- NbRhPdCu [I-4m2], (213) face: ML-r2SCAN surface formation energy 2.35 J m-2